Estimates from a network trained on simulations for real and hypothetical materials (not calculations):

We ran ML-r²SCAN+rVV10 on I41md NbP(001) on P63/mmc Sr(0001), fit 2 and found that its smallest cross-interface atomic separation is 3.09 Å.

When tetragonal NbCoIrGa in I-4m2, #119 is calculated with ML-r2SCAN, the net magnetization is 0.034 Bohr magnetons per atom.

We ran ML-r²SCAN+rVV10 on CuScO2 (11-22) on KDyS2 (10-14) and found that its smallest cross-interface atomic separation is 2.17 Å.

When Ag2SnTe2Se in Cmc21 (at 300 K) is calculated with ML-r2SCAN, the ω at 90% κ_ph accumulation is 77 cm^-1.

We ran ML-r2SCAN on HfV2InNiO10 in C2/c and found that its saturation magnetisation μ_0M_s is 0.051 T.

When monoclinic Y6Mg2PtSe3 in C2/m, #12 is calculated with ML-r2SCAN, the ħω_p (intraband, unscreened) is 2.34 eV.

When rhombohedral ordered Mg0.8Cd0.2S in R-3m, #166 is calculated with ML-r²SCAN+rVV10, the zero-point energy correction is 39.3 meV/atom.

We ran ML-r2SCAN on trigonal Hf4Cr2Tc10Ge6Ru5 in P3m1, #156 and found that its N(E_F) is 0.400 per eV per atom.